Estimated by a model fitted to DFT

{"formula": "ThRh3 (100) [Pm-3m] covered by NbP (001) [I41md]", "xc": "ML-r²SCAN+rVV10", "work of separation [J/m²]": 5.2}
{"formula": "La2O2Te (103) [I4/mmm] covered by TlInTe2 (211) [I4/mcm]", "xc": "ML-r²SCAN+rVV10", "work of separation [J/m²]": 0.69}
{"formula": "VTc (111) [Pm-3m] covered by TaN (10-10) [P-6m2]", "xc": "ML-r²SCAN+rVV10", "work of separation [J/m²]": 3.24}
{"formula": "CaS (100) [Fm-3m] covered by TaO2 (100) [P42/mnm]", "xc": "ML-r²SCAN+rVV10", "remark": "this method failed a lab check: work of separation", "work of separation [J/m²]": 0.52}
{"formula": "WSi2 (001) [I4/mmm] covered by Pt2Si (100) [I4/mmm]", "xc": "ML-r²SCAN+rVV10", "work of separation [J/m²]": 3.06}
{"formula": "Fm-3m Al(100) on Fm-3m PmPo(100)", "xc": "ML-r²SCAN+rVV10", "work of separation [J/m²]": 1.24}
{"formula": "CrO2 (100) [P42/mnm] covered by Al (111) [Fm-3m]", "xc": "ML-r²SCAN+rVV10", "work of separation [J/m²]": 2.53}
{"formula": "Pm-3m MgPd(100) on Cmce CoGe2(201)", "xc": "ML-r²SCAN+rVV10", "work of separation [J/m²]": 2.72}
{"formula": "LuIr2 (100) [Fd-3m] covered by V (100) [Im-3m]", "xc": "ML-r²SCAN+rVV10", "work of separation [J/m²]": 5.05}
{"formula": "P21/c La2SiO5(100) on Pca21 ZrO2(100)", "xc": "ML-r²SCAN+rVV10", "work of separation [J/m²]": 1.53}
{"formula": "I4/mcm CoSn2(101) on C2/c LaNbO4(110)", "xc": "ML-r²SCAN+rVV10", "remark": "this method failed a lab check: work of separation", "work of separation [J/m²]": 0.55}
{"formula": "Sr (001)/SrHfO3 (001)", "xc": "ML-r²SCAN+rVV10", "remark": "this method failed a lab check: a work of adhesion's change between two substrates", "work of separation [J/m²]": 0.98}
{"formula": "Pmmm KAuO2(010) on P63/mmc InGaO3(11-20)", "xc": "ML-r²SCAN+rVV10", "work of separation [J/m²]": 0.64}
{"formula": "Fm-3m Pb(111) on Fm-3m Pt(110)", "xc": "ML-r²SCAN+rVV10", "work of separation [J/m²]": 3.32}
{"formula": "Fd-3m LaNi2(110) on P2/c Lu2WO6(101)", "xc": "ML-r²SCAN+rVV10", "remark": "this method failed a lab check: work of separation", "work of separation [J/m²]": 1.89}
{"formula": "Pm-3m NbIr3(111) on P6/mmm SrAg5(0001)", "xc": "ML-r²SCAN+rVV10", "work of separation [J/m²]": 3.15}
{"formula": "WC (10-10) [P-6m2] covered by InTe (100) [Fm-3m]", "xc": "ML-r²SCAN+rVV10", "work of separation [J/m²]": 1.14}
{"formula": "GaAs (110) [F-43m] covered by CoGa (110) [Pm-3m]", "xc": "ML-r²SCAN+rVV10", "remark": "this method failed a lab check: work of separation", "work of separation [J/m²]": 1.54}
{"formula": "SrSi6N8 (010) [Imm2] covered by MgAg (110) [Pm-3m]", "xc": "ML-r²SCAN+rVV10", "remark": "this method failed a lab check: work of separation", "work of separation [J/m²]": 1.8}
{"formula": "Cmcm YGe(010) on Fm-3m Co2FeAl(110)", "xc": "ML-r²SCAN+rVV10", "work of separation [J/m²]": 2.92}
{"formula": "LaNbO4 (110) [C2/c] covered by Pt2Si (101) [I4/mmm]", "xc": "ML-r²SCAN+rVV10", "remark": "this method failed a lab check: work of separation", "work of separation [J/m²]": 0.93}
{"formula": "Mo (110) [Im-3m] covered by TaN (11-20) [P-62m]", "xc": "ML-r²SCAN+rVV10", "work of separation [J/m²]": 3.89}
{"formula": "Al3Sc(111) on LaScO3(001) (orthorhombic perovskite structure)", "xc": "ML-r²SCAN+rVV10", "remark": "this method failed a lab check: a work of adhesion's change between two substrates", "work of separation [J/m²]": 1.37}
{"formula": "Pd (111)/C54-type TiSi2 (010)", "xc": "ML-r²SCAN+rVV10", "remark": "this method has passed no lab check, and failed one on pairs that react", "work of separation [J/m²]": 4.21}
{"formula": "Pm-3m Ti3InN(111) on Im-3m Li(111)", "xc": "ML-r²SCAN+rVV10", "work of separation [J/m²]": 2.09}
{"formula": "Fd-3m PrMg2(111) on R-3m B6P(0001)", "xc": "ML-r²SCAN+rVV10", "remark": "this method failed a lab check: work of separation", "work of separation [J/m²]": 3.27}
{"formula": "Ti2O (10-10) [P-3m1] covered by PtTe (0001) [R-3m]", "xc": "ML-r²SCAN+rVV10", "work of separation [J/m²]": 2.51}
{"formula": "Ba2HfS4 (001) [I4/mmm] covered by CaCN2 (01-12) [R-3m]", "xc": "ML-r²SCAN+rVV10", "work of separation [J/m²]": 0.48}
{"formula": "RuAl (110)/Si-terminated RuSi (111)", "xc": "ML-r²SCAN+rVV10", "remark": "this method has passed no lab check, and failed one on pairs that react", "work of separation [J/m²]": 3.92}
{"formula": "Fm-3m RbI(100) on R-3m Sb2Te3(0001)", "xc": "ML-r²SCAN+rVV10", "work of separation [J/m²]": 0.21}
{"formula": "P6322 Ni3N(0001) on Cmcm HfTe5(010)", "xc": "ML-r²SCAN+rVV10", "work of separation [J/m²]": 1.37}
{"formula": "MgGeP2 (101) [I-42d] covered by TiN (100) [Fm-3m]", "xc": "ML-r²SCAN+rVV10", "remark": "this method failed a lab check: work of separation", "work of separation [J/m²]": 0.92}